Estimated by a model fitted to DFT

With surrogate r2SCAN+rVV10, we obtain for YMg(100) on top of ThNi2(10-11) a work of separation per unit area of 2.6 J/m^2.

With surrogate r2SCAN+rVV10, we obtain for PbI2(0001) on top of BeS(111)B a work of separation per unit area of 0.3 J/m^2.

With surrogate r2SCAN+rVV10, we obtain for tetragonal YSi2(101) on top of Pb2O3(100) (remark: this method failed a lab check: work of separation) a work of separation per unit area of 2.7 J/m^2.

With surrogate r2SCAN+rVV10, we obtain for Bi12SiO20(110) on top of AlF3(10-14) a work of separation per unit area of 0.9 J/m^2.

Calculations on K3Bi(0001) on top of K2Se(111) with surrogate r2SCAN+rVV10 yield a work of separation per unit area of 0.3 J/m^2.

With surrogate r2SCAN+rVV10, we obtain for Co(0001) on MgTiO3(10−14) (ilmenite structure) (remark: this method failed a lab check: a work of adhesion's change between two substrates) an interface separation energy of 1.2 J/m^2.

Calculations on Mo3Ge(100) on top of ScAs(100) with surrogate r2SCAN+rVV10 yield a work of separation per unit area of 2 J/m^2.

With surrogate r2SCAN+rVV10, we obtain for Rh(111) on top of MgF2(101) (remark: this method failed a lab check: work of separation) a work of separation per unit area of 0.7 J/m^2.

Calculations on Rh(001) on LaPO4(001) (monazite structure) with surrogate r2SCAN+rVV10 (remark: this method failed a lab check: a work of adhesion's change between two substrates) yield an interface separation energy of 1 J/m^2.

Calculations on Ta2C(0001) on top of RuTe2(100) with surrogate r2SCAN+rVV10 (remark: this method failed a lab check: work of separation) yield a work of separation per unit area of 2.7 J/m^2.

Calculations on the Be(0001)–Y2Si2O7(111) interface with surrogate r2SCAN+rVV10 (remark: this method failed a lab check: a work of adhesion's change between two substrates) yield an interface separation energy of 0.9 J/m^2.

Calculations on P63/mmc Ru(0001) on Pm-3m VRh3(111) with surrogate r2SCAN+rVV10 yield a work of separation per unit area of 5.8 J/m^2.

Calculations on TaTe4(100) on top of Bi2MgO6(110) with surrogate r2SCAN+rVV10 (remark: this method failed a lab check: work of separation) yield a work of separation per unit area of 1 J/m^2.

Calculations on Ac(111) on top of PtSn2(111) with surrogate r2SCAN+rVV10 yield a work of separation per unit area of 1.9 J/m^2.

With surrogate r2SCAN+rVV10, we obtain for Nb3Al2C(100) on top of NiAl(110) a work of separation per unit area of 3.2 J/m^2.

With surrogate r2SCAN+rVV10, we obtain for Pt5Se4(001) on top of GaP(110) (remark: this method failed a lab check: work of separation) a work of separation per unit area of 0.9 J/m^2.

With surrogate r2SCAN+rVV10, we obtain for RuSb2(101) on top of BaCl2(100) a work of separation per unit area of 0.5 J/m^2.

Calculations on TiSi2(010) [Cmcm] on top of InTaO4(110) with surrogate r2SCAN+rVV10 (remark: this method failed a lab check: work of separation) yield a work of separation per unit area of 2.1 J/m^2.

Calculations on LaRh2(111) on top of HfSe3(001) with surrogate r2SCAN+rVV10 (remark: this method failed a lab check: work of separation) yield a work of separation per unit area of 1.9 J/m^2.

With surrogate r2SCAN+rVV10, we obtain for YSi(111) on top of PtGe(011) a work of separation per unit area of 2 J/m^2.

Calculations on SrNb2O6(010) on top of Na2O(110) with surrogate r2SCAN+rVV10 yield a work of separation per unit area of 1.4 J/m^2.

With surrogate r2SCAN+rVV10, we obtain for LaS(100) on top of ZnIn2Te4(100) (remark: this method failed a lab check: work of separation) a work of separation per unit area of 0.8 J/m^2.

Calculations on I4/mcm Mo5Si3(101) on P-3m1 SrMg2Sb2(0001) with surrogate r2SCAN+rVV10 (remark: this method failed a lab check: work of separation) yield a work of separation per unit area of 1.7 J/m^2.

With surrogate r2SCAN+rVV10, we obtain for V3Ge(100) on top of Ag3Sn(001) a work of separation per unit area of 2.5 J/m^2.

With surrogate r2SCAN+rVV10, we obtain for ThP(100) on top of W2B(211) a work of separation per unit area of 3.1 J/m^2.

With surrogate r2SCAN+rVV10, we obtain for Be(0001) on top of Mg2Ge(111) (remark: this method failed a lab check: work of separation) a work of separation per unit area of 1.1 J/m^2.

Calculations on ZrSi2(010) on top of Sr2NBr(10-11) with surrogate r2SCAN+rVV10 (remark: this method failed a lab check: work of separation) yield a work of separation per unit area of 0.7 J/m^2.

With surrogate r2SCAN+rVV10, we obtain for Cr3C2(001) on top of Ca3Ti2O7(100) (remark: this method failed a lab check: work of separation) a work of separation per unit area of 1.6 J/m^2.

With surrogate r2SCAN+rVV10, we obtain for MoSi2(110) on top of Sc5Si3(0001) a work of separation per unit area of 3 J/m^2.

With surrogate r2SCAN+rVV10, we obtain for I41md NbAs(001) on Fd-3m PrPt2(100) a work of separation per unit area of 3.6 J/m^2.

With surrogate r2SCAN+rVV10, we obtain for Ti5Si3(0001) on top of Ge4As2Te7(0001) (remark: this method failed a lab check: work of separation) a work of separation per unit area of 2.4 J/m^2.

With surrogate r2SCAN+rVV10, we obtain for TaN(10-10) [P-6m2] on top of YSF(10-10) (remark: this method failed a lab check: work of separation) a work of separation per unit area of 0.5 J/m^2.